Surrogate-model predictions

[surrogate HSE06] crystalline InGaZnO4, with Ga and Zn ordered in rows, Fe_In-Zr_Ga pair: defect-pair binding energy for Fe_In(0) + Zr_Ga(+1) → Fe_In–Zr_Ga(+1) = 0.1 eV
[surrogate HSE06] C, diffusing Fe interstitials [0], diamond-cubic: activation energy for migration = 1.92 eV